Machine-learning estimates, not calculations

When I-42m Cu2ZnSiTe4(110) on a P4_2/mnm CoF2(101) substrate is calculated with surrogate r2SCAN+rVV10, the work of separation is 0.46 J/m².
When P-62m Pd2Si(0001) on a Cmcm Hf3AlN(001) substrate is calculated with surrogate r2SCAN+rVV10, the work of separation is 3.74 J/m².
We ran surrogate r2SCAN+rVV10 on Fd-3m Co3O4(110) on a Pnma LaCrO3(001) substrate and found that its work of separation is 2.35 J/m².
We ran surrogate r2SCAN+rVV10 on P6_3/mcm Sc5Si3(0001) on a P6/mmm TiB2(0001) substrate and found that its work of separation is 4.04 J/m².
When Fd-3m C(100) on a P-42_1m BaS3(001) substrate is calculated with surrogate r2SCAN+rVV10, the work of separation is 1.61 J/m².
We ran surrogate r2SCAN+rVV10 on P6/mmm HfB2(10-11) on P-31c Ti6O(0001) and found that its work of separation is 4.66 J/m².
When I4/mcm Ta2B(001) on a Fm-3m ScAs(100) substrate is calculated with surrogate r2SCAN+rVV10, the work of separation is 2.49 J/m².
We ran surrogate r2SCAN+rVV10 on a Ca(001)/lithium niobate-structured LiTaO3(10−10) stack (remark: this method failed a lab check: a work of adhesion's change between two substrates) and found that its work of separation is 1.4 J/m².
When F-43m ZrCoBi(100) on a P4/nmm NdOBr(001) substrate is calculated with surrogate r2SCAN+rVV10, the work of separation is 0.49 J/m².
We ran surrogate r2SCAN+rVV10 on Pbcn W2C(010) on P63mc PbI2(0001) (remark: this method failed a lab check: work of separation) and found that its work of separation is 1.26 J/m².
When Fm-3m Al(100) on a P6_3/mmc NiAs(10-10) substrate is calculated with surrogate r2SCAN+rVV10, the work of separation is 1.62 J/m².
We ran surrogate r2SCAN+rVV10 on Fd-3m LaPt2(110) on a P6/mmm YSi2(10-11) substrate and found that its work of separation is 2.76 J/m².
We ran surrogate r2SCAN+rVV10 on P6_3/mmc Be(0001) on a Fd-3m Mg2GeO4(111) substrate (remark: this method failed a lab check: work of separation) and found that its work of separation is 2.09 J/m².
When Fm-3m ThN(111) on a Pm-3m YPt3(111) substrate is calculated with surrogate r2SCAN+rVV10, the work of separation is 3.97 J/m².
We ran surrogate r2SCAN+rVV10 on P-4m2 HgCdTe2(001) [zincblende (100)] on a P6_3/mmc LiO(10-12) substrate and found that its work of separation is 0.52 J/m².
We ran surrogate r2SCAN+rVV10 on P6/mmm ThNi2(10-10) on a Fm-3m BaTe(100) substrate (remark: this method failed a lab check: work of separation) and found that its work of separation is 1.22 J/m².